Estimates, from a fitted model

For each compound: ML-estimated band gap [eV]; ML-estimated highest optical mode frequency [cm⁻¹]
Ti2MnCoO6 | 2.01 710
RbSm(TeO4)2 | 3.13 813
PrCuPbS3 | 1.65 290
Ta0.5Hf0.1N0.5O1.9 (#14) | 3.16 1286
Nb1.9Ta0.1O5 | 3.41 973
Na5GaS4 | 3.37 369
EuAl2S4 | 2.98 486
Rb2CdHg2Cl8 | 3.83 324
HgSc2S3.1Se0.9 | 1.51 360
Cu0.2Ca0.8O | 2.22 558
CsPrS4 | 2.46 449
Nb2Ni2O7 (#2) | 2.56 846
Bi2Sn2O7 (bismuth stannate) | 2.85 728
Cu2PdSe10 | 0.94 266
Mn0.27Hg0.73SiN2 | 2.40 1000
Cd0.95Zn0.05P4 (#14) | 1.04 491
RbAg2PS4 | 2.97 538
Mg2Ga6Se8S3 | 2.94 374
Ba0.7Sr0.3MgO2 | 5.24 591
ErNi0.96As0.9Te0.1 | 0.29 231
Ca3Se3ClS8 | 2.35 455
Bi1.6Hg6.4Te9 | 0.47 150
Rb2BaP2O7 | 6.81 1107
BaHgSnS3.7Se0.3 (#34) | 2.60 377